* La10ZnTeP4 (P2/m): ML-r2SCAN+rVV10 plasma frequency 1.60 eV
* La2Tm3Lu3Fe2Pd2 (Imm2): ML-r²SCAN plasma frequency 1.90 eV